A fitted model's guesses for possibly hypothetical materials (not simulated directly)

At the ML-r2SCAN+rVV10 with HSE06 band edges level, CuAu(101) on BaO-ended BaZrO3(001) (cubic perovskite structure) shows an E_c − E_F at the interface of 2.30 eV.